1. Pt(001) on a fluorite-structured ThO₂(111) substrate: ML-r2SCAN+rVV10 with HSE06 band edges n-type Schottky barrier height 3.2 eV
2. Cd(0001) on Li2O(111) (antifluorite structure): ML-r2SCAN+rVV10 with HSE06 band edges n-type Schottky barrier height 4.7 eV
3. CuZn(110) on a zircon-structured HfSiO₄(100) substrate: ML-r2SCAN+rVV10 with HSE06 band edges n-type Schottky barrier height 2.6 eV
4. Ag(111) on a Ca-ended orthorhombic perovskite-structured CaSnO₃(010) substrate: ML-r2SCAN+rVV10 with HSE06 band edges n-type Schottky barrier height 1.1 eV
5. Re(0001) on a Ga₂O₃(100) (β-gallia type) substrate: ML-r2SCAN+rVV10 with HSE06 band edges n-type Schottky barrier height 0.5 eV
6. Nb(110) on a wolframite-structured MgWO₄(010) substrate: ML-r2SCAN+rVV10 with HSE06 band edges n-type Schottky barrier height 0.5 eV
7. Ta(110) on an orthorhombic perovskite-structured YAlO₃(100) substrate: ML-r2SCAN+rVV10 with HSE06 band edges n-type Schottky barrier height 2.7 eV
8. Ni(111) on a paratellurite-structured TeO₂(100) substrate: ML-r2SCAN+rVV10 with HSE06 band edges n-type Schottky barrier height 2.0 eV
9. Pd(001) on SnO2(110) (rutile structure): ML-r2SCAN+rVV10 with HSE06 band edges n-type Schottky barrier height 0.2 eV
10. K(110) on a scheelite-structured BaWO₄(001) substrate: ML-r2SCAN+rVV10 with HSE06 band edges n-type Schottky barrier height 0.6 eV
11. Cu₃Au(111) on a scheelite-structured CaMoO₄(001) substrate: ML-r2SCAN+rVV10 with HSE06 band edges n-type Schottky barrier height 0.7 eV
12. Co(0001) on a Si₃N₄(101̄0) (α-silicon nitride type) substrate: ML-r2SCAN+rVV10 with HSE06 band edges n-type Schottky barrier height 4.0 eV
13. Re(0001) on La2SiO5(100) (X1 oxyorthosilicate structure): ML-r2SCAN+rVV10 with HSE06 band edges n-type Schottky barrier height 2.5 eV
14. Ag(111) on SiO2(101) (α-cristobalite structure): ML-r2SCAN+rVV10 with HSE06 band edges n-type Schottky barrier height 3.6 eV
15. Pd(111) on a rock salt-structured KCl(110) substrate: ML-r2SCAN+rVV10 with HSE06 band edges n-type Schottky barrier height 3.1 eV
16. Li(110) on a wurtzite-structured GaN(112̄0) substrate: ML-r2SCAN+rVV10 with HSE06 band edges n-type Schottky barrier height 1.1 eV
17. Ru(0001) on SnO2(100) (rutile structure): ML-r2SCAN+rVV10 with HSE06 band edges n-type Schottky barrier height 0.1 eV
18. Pt(111) on a TiO₂(001) (brookite type) substrate: ML-r2SCAN+rVV10 with HSE06 band edges n-type Schottky barrier height 1.2 eV
19. Ir(111) on a Ga₂O₃(100) (β-gallia type) substrate: ML-r2SCAN+rVV10 with HSE06 band edges n-type Schottky barrier height 1.0 eV
20. V(110) on Ga2O3(11−20) (corundum structure): ML-r2SCAN+rVV10 with HSE06 band edges n-type Schottky barrier height 0.2 eV
21. Cr(110) on a rock salt-structured MgO(001) substrate: ML-r2SCAN+rVV10 with HSE06 band edges n-type Schottky barrier height 2.9 eV
22. Al(001) on a monoclinic tungsten trioxide-structured WO₃(1̄01) substrate: ML-r2SCAN+rVV10 with HSE06 band edges n-type Schottky barrier height -0.1 eV
23. CuPd(110) on a rock salt-structured KBr(110) substrate: ML-r2SCAN+rVV10 with HSE06 band edges n-type Schottky barrier height 2.4 eV
24. Ag(111) on BaF2(110) (fluorite structure): ML-r2SCAN+rVV10 with HSE06 band edges n-type Schottky barrier height 4.2 eV
25. Ir(001) on a β-YF3-structured YF₃(010) substrate: ML-r2SCAN+rVV10 with HSE06 band edges n-type Schottky barrier height 4.5 eV
26. V(110) on a B-type pentoxide-structured Nb₂O₅(111) substrate: ML-r2SCAN+rVV10 with HSE06 band edges n-type Schottky barrier height 0.3 eV
27. Cr(110) on a lithium niobate-structured LiTaO₃(101̄0) substrate: ML-r2SCAN+rVV10 with HSE06 band edges n-type Schottky barrier height 0.8 eV
28. Pt(001) on a GeO₂(101) (rutile type) substrate: ML-r2SCAN+rVV10 with HSE06 band edges n-type Schottky barrier height 1.1 eV
29. Ta(110) on a rock salt-structured BaO(001) substrate: ML-r2SCAN+rVV10 with HSE06 band edges n-type Schottky barrier height -0.1 eV
30. Bi(0001) on a scheelite-structured CaWO₄(001) substrate: ML-r2SCAN+rVV10 with HSE06 band edges n-type Schottky barrier height 1.2 eV
31. NiAl(110) on PbWO4(001) (scheelite structure): ML-r2SCAN+rVV10 with HSE06 band edges n-type Schottky barrier height 1.3 eV
32. Ag(111) on a K2NiF4-structured Sr₂TiO₄(001) substrate: ML-r2SCAN+rVV10 with HSE06 band edges n-type Schottky barrier height 1.4 eV